Estimates, from a fitted model

# ML-estimated modulus of elasticity [GPa]; ML-estimated thermal conductivity k [W/(cm K)]; ML-estimated average volume per atom [Å³]; ML-estimated enthalpy of formation [eV/atom]
Ni4Sn5Pt = 140, 0.46, 17.41, -0.35
V0.24Co0.76 = 280, 0.43, 11.11, -0.11
Nb0.09Fe0.91 = 210, 0.19, 12.45, -0.03
Ta0.5V0.5C = 490, 0.27, 10.14, -0.65
SrCa(MgO2)2 = 190, 0.040, 12.52, -3.09
Hf0.25Zr0.75B2 = 521, 1.0, 10.13, -1.07
La3Ni = 33, 0.021, 30.5, -0.21
TiFe0.665Co0.5Sb0.4As0.6 = 200, 0.070, 15.02, -0.66